# Machine-learning estimates for known or invented materials

| crystal | method | remark | predicted gap without tail states [eV] |
|---|---|---|---|
| a-Ga$_{0.12}$Ge$_{0.21}$Si$_{0.13}$As$_{0.22}$Sb$_{0.32}$ | ML-r2SCAN+D3 | a learned potential made the glass | 1.27 |